Estimated by a model fitted to DFT

Crystal & Functional & Remark & Work of separation [J/m²] \\
\hline
In (101)/MnP-type NiSi (111) & estimated r2SCAN+rVV10 & this method has passed no lab check, and failed one on pairs that react & 1.81 \\
hexagonal Mg (0001)/cubic FeCo (110) stack & estimated r2SCAN+rVV10 & - & 2.57 \\
α-Ta (100)/scheelite-type HfGeO$_4$ (001) stack & estimated r2SCAN+rVV10 & this method failed a lab check: work of separation & 2.87 \\
P63/mmc Ta3AlC2(0001) on I4/mmm Pt2Si(101) & estimated r2SCAN+rVV10 & - & 4.18 \\
cubic Ca (100)/cubic BaNbO$_3$ (100) stack & estimated r2SCAN+rVV10 & - & 2.34 \\
α-W (110)/B2 YAg (110) stack & estimated r2SCAN+rVV10 & - & 3.34 \\
Fd-3m Ge(100) on I4/mmm Ca4As2O(001) & estimated r2SCAN+rVV10 & - & 0.98 \\
TiAl (101)/FeB-type HfSi (111) & estimated r2SCAN+rVV10 & this method has passed no lab check, and failed one on pairs that react & 3.08 \\
R-3m SrSn2As2(0001) on Cmc21 MoP2(021) & estimated r2SCAN+rVV10 & - & 1.02 \\
cubic C (111)/cubic AlSb (110) stack & estimated r2SCAN+rVV10 & - & 3.01 \\
cubic Pd$_3$Sn (100)/cubic AgCl (100) stack & estimated r2SCAN+rVV10 & this method failed a lab check: work of separation & 1.53 \\
fcc Cu (111)/cubic RbCaF$_3$ (110) stack & estimated r2SCAN+rVV10 & this method failed a lab check: work of separation & 0.56 \\